Rough figures, taken from calculations and perturbed at random

crystal & case & functional & remark & reaction energy gain for Sr_Hf(0) + v_O(+2) → Sr_Hf–v_O(+2) [eV] \\
\hline
monoclinic HfO2 & Sr on Hf's site next to a vacancy of O & approximate HSE06 & the host may rearrange around Sr_Hf–v_O(+2); a lower state of Sr_Hf–v_O(+2) may be missing; the host may rearrange around Sr_Hf(0) & 1.19 \\